All values below are estimates from a machine-learned model of what the named method would give, not calculations or measurements. Some random noise has been added.

For the best-site segregation energy of interstitial N at the interface of Si(110) with an overlayer of Os (remark: an idealized interface), ML-estimated r2SCAN yields -2.1 eV.
With exchange and correlation described by ML-estimated r2SCAN, the segregation energy (dopant energy at the best interface site minus that inside the semiconductor) for a single Hf interstitial at the boundary between Si(001) and a film of La5Si3 (remark: an idealized interface) is -1.2 eV.
For a system consisting of Pt on Ge(111) with the vanadium interstitial at the interface (remark: an idealized interface), the ML-estimated r2SCAN segregation energy (negative when the best interface site is more stable than a site inside the semiconductor) is -2.96 eV.
For a single Nb interstitial at the plane of contact between YIr and Si(001) (remark: an idealized interface), ML-estimated r2SCAN gives the segregation energy (negative when the best interface site is more stable than a site inside the semiconductor) as -1.4 eV.
Note that the ML-estimated r2SCAN interface segregation energy (referenced to the dopant inside the semiconductor, negative if the best interface site attracts it) for the Pd interstitial at the junction of RhGe and Si(001) (remark: an idealized interface) is -1.6 eV.
For the interface segregation energy (lowest-energy interface site minus semiconductor bulk site) for the TiSi/SiGe(001) heterointerface hosting a single Au interstitial (remark: an idealized interface), the ML-estimated r2SCAN value is about -3.37 eV.
For an extra Au atom between lattice sites at the boundary between Si(110) and a film of VGe2 (remark: an idealized interface), the dopant segregation energy (positive if the dopant prefers the semiconductor interior to every interface site) expected from ML-estimated r2SCAN is about -2.2 eV.
At the ML-estimated r2SCAN level, the segregation energy for the ZrMo2/Si(001) interface with one Ga atom in place of a host Si atom (remark: an idealized interface) is about -1.00 eV.
Within the ML-estimated r2SCAN approximation, the interface segregation energy (lowest-energy interface site minus semiconductor bulk site) for a single Fe interstitial in the interfacial region of Au3Zn/Si(111) (remark: an idealized interface) takes the value -1.1 eV.
In the ML-estimated r2SCAN description of substitutional Be on the Si site at the SiGe(001) face beneath a layer of Tm (remark: an idealized interface), the bulk-to-interface transfer energy (dopant energy at the best interface site minus that in the semiconductor) is -1.07 eV.
At the ML-estimated r2SCAN level, the segregation energy for substitutional Sb at the interface of Si(001) with an overlayer of Zn (hcp) (remark: an idealized interface) is -0.9 eV.
The ML-estimated r2SCAN value of the segregation energy for Pt at an interstitial site at the junction of W and Ge(111) (remark: an idealized interface) is about -2.26 eV.
With the ML-estimated r2SCAN functional, the segregation energy per atom (most stable interface position minus a position inside the semiconductor) for one H atom in an interstitial position at an interface site in the HfH2 (relaxed from COD 2310961)/Si(111) stack (remark: an idealized interface) works out to -1.04 eV.
With ML-estimated r2SCAN, the segregation energy per atom (most stable interface position minus a position inside the semiconductor) for Zn on the Si sublattice in the interfacial region of ScIn3/Si(001) (remark: an idealized interface) is -2.22 eV.
Note that the ML-estimated r2SCAN segregation energy (final minus initial energy as the dopant leaves the semiconductor interior for the best interface site) for an extra vanadium atom between lattice sites at the plane of contact between alpha-FeSi2 and Ge(001) (remark: an idealized interface) is -3.9 eV.
